Machine-learning estimates, not calculations

| compound | space group | case | functional | remark | result |
|---|---|---|---|---|---|
| monoclinic HfO2 | P21/c | interstitial F next to interstitial Li | ML-predicted DFT-HSE06 | shallow levels aren't counted | (0/2-) CTL above the VBM 5.68 eV |
| ordered Hf0.5Zr0.5O2 | Pc | Li at an interstitial site paired with an O-on-Zr antisite defect (Li_i–O_Zr), modeled as an ordered alloy | estimated DFT-HSE06 | shallow levels aren't counted | acceptor ionization energy (0/-) 3.03 eV |
| alpha-aluminum(III) oxide | - | C dopant on an Al site paired with a Be dopant on an Al site (C_Al–Be_Al) | ML-estimated DFT-HSE06 | shallow levels aren't counted | (5-/6-) CTL above the VBM 7.82 eV |
| 2H-tungsten(IV) sulfide | P63/mmc | Na at an interstitial site paired with a Be dopant on a W site (Na_i–Be_W) | ML-estimated DFT-HSE06 | shallow levels aren't counted | (-/2-) CTL above the VBM 0.66 eV |
| 3C-SiC | F-43m | Ge on Si's site next to O on C's site | ML-DFT-HSE06 | shallow levels aren't counted | (+/0) CTL above the VBM 2.15 eV |
| red copper oxide (Cu2O) | Pn-3m | Cl at an interstitial site paired with a N dopant on an O site (Cl_i–N_O) | ML-estimated DFT-HSE06 | shallow levels aren't counted | (+/0) CTL above the VBM 0.12 eV |
| monoclinic ZrO2 | P21/c | Ta on Zr's site next to interstitial K | estimated DFT-HSE06 | shallow levels aren't counted | (2+/+) CTL above the VBM 4.35 eV |
| rutile germanium(IV) oxide | P42/mnm | Co at an interstitial site paired with a Fe dopant on a Ge site (Co_i–Fe_Ge) | surrogate DFT-HSE06 | shallow levels aren't counted | (2+/+) CTL above the VBM 0.81 eV |
| gallium mononitride (GaN) | - | K at an interstitial site paired with a Sb dopant on a Ga site (K_i–Sb_Ga) | estimated DFT-HSE06 | shallow levels aren't counted | (3+/+) CTL above the VBM 2.83 eV |
| cubic Sc2O3 | Ia-3 | Si on Sc's site next to interstitial Cu | surrogate DFT-HSE06 | shallow levels aren't counted | (2+/0) CTL above the VBM 4.34 eV |
| zinc monoxide (ZnO) | - | Mg dopant on a Zn site paired with an I dopant on an O site (Mg_Zn–I_O) | ML-estimated DFT-HSE06 | shallow levels aren't counted | (2+/+) CTL above the VBM 0.11 eV |
| low quartz (silicon(IV) oxide) | - | H at an interstitial site paired with a Te dopant on an O site (H_i–Te_O) | ML-predicted DFT-HSE06 | shallow levels aren't counted | (2+/+) CTL above the VBM 0.47 eV |